The ML-estimated elastic stiffness constant C11 of V0.9Y0.1 takes the value 120 GPa. The ML-estimated lattice parameter a of tetragonal LaO0.35F0.65BiSSe (P4/nmm, no. 129) takes the value 4.11 Å. The ML-estimated thermal conductivity of SrZnGeS4 takes the value 1.9 W/(m K). The ML-estimated Vickers hardness H_V of Y3B5O12 takes the value 1400 HV. The ML-estimated Debye temperature θ_D of CaCoB2 takes the value 750 kelvins. The ML-estimated direct gap of Ca3Ag2Sn2S8 takes the value 2.45 electron-volts. The ML-estimated bulk modulus of ZnTe3SeO10 takes the value 39.5 GPa. The ML-estimated average atomic volume of Ba3V2S20Ag12Ge3 takes the value 22.4 Å³. The ML-estimated average atomic volume of NaNbN3C3 takes the value 16.44 Å³. The ML-estimated ionization energy of Mg2Cu3S3N4F4 takes the value 6.52 eV. The ML-estimated thermal conductivity of Sr2Si3Ge4 takes the value 14 W/(m K). The ML-estimated thermal conductivity of CsLu(TeO4)2 takes the value 3.8 W/(m K). The ML-estimated bulk modulus of Sr5Co2Sn2O12 takes the value 144 GPa. The ML-estimated high-frequency dielectric constant of Fe(AuF4)F takes the value 3.33. The ML-estimated elastic constant C12 of Sb1.97Te5.03Mo3 (Im-3m) takes the value 46.2 gigapascals. The ML-estimated average atomic volume of TeRu2 takes the value 16.52 Å³.